{"compound": "SrSn(PO4)2", "space_group": "C2/c", "method": "ML-r2SCAN", "optical dielectric constant calculated with r2SCAN": 2.8}
{"compound": "magnesium lanthanum molybdenum oxide (MgLa2MoO6)", "space_group": "#14", "method": "ML-r²SCAN+U and HSE06", "ε∞": 4.7}
{"compound": "RbNa3Li12Ge4O16", "space_group": "#87", "method": "ML-r2SCAN", "ε∞": 2.8}
{"compound": "RaSr3La4Cr4O16", "space_group": "#1", "method": "ML-r²SCAN+U and HSE06", "ε∞": 4.5}
{"compound": "BaGa2SiO6", "space_group": "#1", "method": "ML-r2SCAN", "optical dielectric constant calculated with r2SCAN": 3.1}
{"compound": "BaGe2O4", "space_group": "#33", "method": "ML-r2SCAN", "optical dielectric constant calculated with r2SCAN": 3.4}
{"compound": "lanthanum zirconium nitride (LaZr3N5)", "space_group": "#63", "method": "ML-HSE06", "ε∞": 9}
{"compound": "BGaTi2O8", "space_group": "#2", "method": "ML-HSE06, on the structure from r²SCAN+U", "ε∞": 4.4}
{"compound": "TaTe3S3Br2", "space_group": "#166", "method": "ML-HSE06", "ε∞": 7.9}
{"compound": "CaWO4", "space_group": "P-1", "method": "ML-r²SCAN and HSE06", "ε∞": 3.2}
{"compound": "Rb3OCl", "space_group": "Pnma", "method": "ML-HSE06", "ε∞": 2.6}
{"compound": "Sr3B2S6", "space_group": "C2/c", "method": "ML-HSE06", "ε∞": 4.2}
{"compound": "Hf(SO4)(OH)2", "space_group": "#62", "method": "ML-r2SCAN", "ε∞": 2.9}
{"compound": "Na3CeU2N6", "space_group": "C2/m", "method": "ML-r2SCAN", "optical dielectric constant calculated with r2SCAN": 7.0}
{"compound": "rubidium gadolinium aluminum oxide (Rb2GdAlO4)", "space_group": "#166", "method": "ML-B3LYP", "ε∞": 3.1}
{"compound": "Cs11Tb4Si4As4O16F19", "space_group": "#82", "method": "ML-r2SCAN", "ε∞": 2.5}
{"compound": "Li4Ag5CuMg4Ga10S24", "space_group": "#1", "method": "ML-r2SCAN", "optical dielectric constant calculated with r2SCAN": 5.2}
{"compound": "Mg3FeInN4", "space_group": "P63mc", "method": "ML-r2SCAN", "optical dielectric constant calculated with r2SCAN": 6.8}
{"compound": "Ca4O3F9", "space_group": "C2", "method": "ML-HSE06", "ε∞": 2.5}
{"compound": "lutetium lanthanum oxide (LuLa3O6)", "space_group": "#194", "method": "ML-HSE06", "ε∞": 3.8}
{"compound": "magnesium vanadium oxide (MgV3O7)", "space_group": "#62", "method": "ML-HSE06", "ε∞": 3.6}
{"compound": "CoSeS2O2F", "space_group": "#2", "method": "ML-r²SCAN+U and HSE06", "ε∞": 4.4}
{"compound": "bismuth gallium oxide (Bi2Ga4O9)", "space_group": "#18", "method": "ML-HSE06, on the structure from r²SCANh", "ion-clamped dielectric constant from the HSE06 hybrid functional": 4.0}
{"compound": "lithium scandium telluride (LiScTe2)", "space_group": "#139", "method": "ML-HSE06", "ε∞": 9}